ML-r2SCAN with hybrid band edges gives the amorphous Be0.7Si0.3O1.3/gallium nitride interface (remark: a learned potential made the glass; this method failed a lab check) an electron barrier of 3.63 eV.
ML-r2SCAN with hybrid band edges predicts that the amorphous Sc0.8Si0.2O1.6/silicon interface (remark: a learned potential made the glass; this method failed a lab check) has an electron barrier of 1.81 eV.
ML-r2SCAN with hybrid band edges predicts that the amorphous Ga0.6Si0.4O1.7/4H-SiC interface (remark: a learned potential made the glass; this method failed a lab check) has an electron barrier of 0.16 eV.
ML-r2SCAN with hybrid band edges predicts that amorphous Sn0.6Al0.4O1.8 on GaN (remark: a learned potential made the glass; this method failed a lab check) has an electron barrier of -0.41 eV.
ML-r2SCAN with hybrid band edges gives amorphous Al0.8Er0.2O1.5 on GaN (remark: a learned potential made the glass; this method failed a lab check; 4f levels left out) an electron barrier of 2.32 eV.
ML-r2SCAN with hybrid band edges predicts that amorphous Ti0.9P0.1O2.05 on monolayer MoTe2 (remark: a learned potential made the glass; this method failed a lab check) has an electron barrier of -0.09 eV.
ML-r2SCAN with hybrid band edges predicts that the amorphous Ge0.6Zn0.4O1.6/4H-SiC interface (remark: a learned potential made the glass; this method failed a lab check) has an electron barrier of -0.60 eV.
ML-r2SCAN with hybrid band edges gives the amorphous Si0.6Zn0.4O0.97N0.42/InGaSb2 interface (remark: a learned potential made the glass; this method failed a lab check) an electron barrier of 2.64 eV.
ML-r2SCAN with hybrid band edges predicts that the amorphous Mg0.8Dy0.2O1.11Si0.12/molybdenum ditelluride monolayer interface (remark: a learned potential made the glass; this method failed a lab check; 4f levels left out) has an electron barrier of 2.61 eV.
ML-r2SCAN with hybrid band edges gives the amorphous aluminum nitride/molybdenum disulfide monolayer interface (remark: a learned potential made the glass; this method failed a lab check) an electron barrier of 1.45 eV.
ML-r2SCAN with hybrid band edges predicts that the amorphous P0.9Nb0.1O1.6/gallium nitride interface (remark: a learned potential made the glass; this method failed a lab check) has an electron barrier of 3.65 eV.
ML-r2SCAN with hybrid band edges predicts that amorphous Sc0.8In0.2O1.5 on GaN (remark: a learned potential made the glass; this method failed a lab check) has an electron barrier of 0.73 eV.
ML-r2SCAN with hybrid band edges gives the amorphous Sc0.7Al0.3O1.5/4H-SiC interface (remark: a learned potential made the glass; this method failed a lab check) an electron barrier of 0.89 eV.
ML-r2SCAN with hybrid band edges gives the amorphous ZrO1.45N0.36/molybdenum diselenide monolayer interface (remark: a learned potential made the glass; this method failed a lab check) an electron barrier of 1.26 eV.
ML-r2SCAN with hybrid band edges predicts that amorphous Sc0.6Al0.4O1.5 on Ge7Sn (remark: a learned potential made the glass; this method failed a lab check) has an electron barrier of 3.26 eV.
ML-r2SCAN with hybrid band edges predicts that the amorphous Nd0.8Ge0.2O1.6/silicon interface (remark: a learned potential made the glass; this method failed a lab check; 4f levels left out) has an electron barrier of 1.76 eV.